Estimated by a model fitted to DFT

## Pd(111) coating on paratellurite-structured TeO2(101)
ML-estimated r2SCAN+rVV10 results
remark: this method failed a lab check: a work of adhesion's change between two substrates
work of separation: 1.11 J/m2

## orthorhombic ZrGe(001) covered by orthorhombic Ru2Si(100)
ML-estimated r2SCAN+rVV10 results
work of separation: 4.64 J/m2

## cubic PbTe(100) covered by tetragonal NdSF(001)
ML-estimated r2SCAN+rVV10 results
work of separation: 0.43 J/m2

## cubic Ar(110) covered by orthorhombic Si2N2O(110)
ML-estimated r2SCAN+rVV10 results
work of separation: 0.13 J/m2

## P4/mmm NbIr(101) on F-43m ZnTe(111)A
ML-estimated r2SCAN+rVV10 results
remark: this method failed a lab check: work of separation
work of separation: 1.68 J/m2

## Cu3Au(111) coating on V-terminated aluminium diboride-structured VB2(0001)
ML-estimated r2SCAN+rVV10 results
remark: this method has passed no lab check, and failed one on pairs that react
work of separation: 4.08 J/m2

## tetragonal Ba2OTe(001) covered by orthorhombic Cu3Al(001)
ML-estimated r2SCAN+rVV10 results
remark: this method failed a lab check: work of separation
work of separation: 0.75 J/m2

## monoclinic InNbO4(010) covered by hexagonal MoP(0001)
ML-estimated r2SCAN+rVV10 results
remark: this method failed a lab check: work of separation
work of separation: 2.49 J/m2

## orthorhombic Ba3GeO(010) covered by cubic FeS2(100)
ML-estimated r2SCAN+rVV10 results
work of separation: 1.05 J/m2

## Pbcn Mo2C(101) on Pnnm Ti2Se(010)
ML-estimated r2SCAN+rVV10 results
work of separation: 3.78 J/m2

## cubic Cu3NbS4(110) covered by monoclinic Ca3WO6(010)
ML-estimated r2SCAN+rVV10 results
work of separation: 1.13 J/m2

## rhombohedral Sr2NBr(10-11) covered by cubic LiCl(100)
ML-estimated r2SCAN+rVV10 results
work of separation: 0.38 J/m2